# Predictions of a model fitted to DFT for real and hypothetical materials (not calculations)

When O8Sr2Ti3 (#12) is calculated with ML-r2SCAN, the r2SCAN-calculated gap in the absence of spin-orbit effects is 3.28 eV.
We ran ML-r2SCAN on AgGaIF3 (P1) and found that its r2SCAN-calculated gap in the absence of spin-orbit effects is 2.80 eV.
We ran ML-r2SCAN on FrO8W2Y (#164) and found that its r2SCAN-calculated gap in the absence of spin-orbit effects is 5.21 eV.
When Ra3H18Pb3Cl4O10 (C2/c) is calculated with ML-r2SCAN, the r2SCAN-calculated gap in the absence of spin-orbit effects is 4.35 eV.
When Cu2S4ZnZr (#121) is calculated with ML-r2SCAN, the r2SCAN-calculated gap in the absence of spin-orbit effects is 1.24 eV.
When Ge3Rb2 (#139) is calculated with ML-r2SCAN, the r2SCAN-calculated gap in the absence of spin-orbit effects is 1.12 eV.
We ran ML-r2SCAN on GeRbScSe3 (#11) and found that its r2SCAN-calculated gap in the absence of spin-orbit effects is 1.13 eV.
We ran ML-r2SCAN on Ba3YScS6 (R-3c) and found that its r2SCAN-calculated gap in the absence of spin-orbit effects is 2.43 eV.